Predictions of a model fitted to DFT for possibly hypothetical materials (not calculations)

[ML-DFT (r2SCAN)] Cs4Hg3MgIn4Te12 [C2/c], (001) surface: ionization energy = 4.66 eV